Q: What does ML-r2SCAN+rVV10 give for Mg2Al4Ga9AgS16 in Pmn21?
A: The formation energy is -1.0 eV per atom.

Task: estimate the ML-r2SCAN+U result for Sr16Sc7CrW8O48 in P-1, triclinic.
Answer: formation energy -3.1 eV per atom